Properties predicted by machine learning:

compound & space group & functional & electronic polarizability [Å³ per formula unit] \\
\hline
CsDyBeSe$_3$ & Cmcm & ML-HSE06 & 22.7 \\
Cs$_2$H$_6$TeO$_6$Cl$_2$ & P2$_1$/c & ML-HSE06 & 21.2 \\
Ba$_{12}$Hf$_{10}$WO$_{35}$ & Cmcm & ML-r²SCAN & 71 \\
nickel phosphate (Ni$_3$(PO$_4$)$_2$) & P2$_1$/c & ML-r2SCAN+U and HSE06 & 14.0 \\
Na$_4$Li$_8$InFe$_2$F$_{21}$ & C2/m & ML-r²SCAN & 24.3 \\
Ba$_6$ZnNb$_2$O$_{12}$ & C2/m & ML-HSE06 & 42.8 \\
Ba$_2$PtF$_6$ & Cmce & ML-HSE06 & 12.5 \\
HfSeS & P2$_1$/c & ML-HSE06 & 11.5 \\
lead fluorapatite (Pb$_5$(PO$_4$)$_3$F) & - & ML-r²SCAN & 35.1 \\
LiAsSe$_3$ & C2/m & ML-r2SCAN and r2SCAN+rVV10 & 21.4 \\
Cd$_4$AsP$_7$ & I4/mmm & ML-HSE06 & 44.6 \\
Sr$_3$Nb$_6$Si$_4$O$_{26}$ & P$\bar{6}$2m & ML-HSE06 & 57.1 \\
SmCrTeO$_6$ & P$\bar{3}$1c & ML-HSE06 & 13.1 \\
YAgTeS & P2$_1$ & ML-HSE06 & 17.0 \\
H$_4$SeO & Fm$\bar{3}$m & ML-HSE06 & 5.45 \\
C4H8Cl2SnO2 & C2/c & ML-HSE06 & 17.6 \\